Predictions of a model fitted to DFT for real and hypothetical materials

We ran ML-HSE on amorphous Si₀.₁₁As₀.₃₉Se₀.₁₈S₀.₃₂ (remark: a learned potential made the glass) and found that its estimated gap without tail states is 2.48 eV.
We ran ML-HSE on amorphous Ti₀.₅₅Ta₀.₂₇Si₀.₁₈O₂.₁₃₅ (remark: a learned potential made the glass) and found that its estimated gap with tail states is 4.17 eV.
When amorphous Si51Sc49 oxynitride with 32% N is calculated with ML-HSE (remark: a learned potential made the glass), the estimated gap with tail states is 4.20 eV.
We ran ML-r²SCAN on amorphous Mg40Y35Ti25 oxide (remark: a learned potential made the glass) and found that its estimated gap with tail states is 3.45 eV.